Rough figures, taken from calculations and perturbed at random

indium gallium zinc oxide (InGaZnO₄) (P2/m), lithium–magnesium defect pair (LiZn–MgZn), ordered alloy structure
functional: approximate DFT-HSE06
binding energy (positive if they attract) (between neutral defects): 0.35 eV

monoclinic ZrO₂ (P2₁/c), chlorine–tantalum defect pair (ClO–TaZr)
functional: approximate DFT-HSE06
binding energy (positive if they attract) (Fermi level at mid-gap): -0.04 eV

β-Ga2O3 (C2/m), Al on Ga's site next to C on O's site
functional: approximate DFT-HSE06
binding energy (positive if they attract) (Al_Ga(0) + C_O(0) → Al_Ga–C_O(0)): -0.82 eV

ordered Hf₀.₅Zr₀.₅O₂ (Pc), tantalum–hydrogen defect pair (Ta_Hf–Hᵢ), ordered alloy structure
functional: approximate DFT-HSE06
binding energy (positive if they attract) (Ta_Hf(+1) + H_i(-1) → Ta_Hf–H_i(0)): 0.16 eV

diamond-cubic Ge (Fd-3m), Al on Ge's site next to interstitial F
functional: approximate DFT-HSE06
binding energy (positive if they attract) (Fermi level at mid-gap): 0.91 eV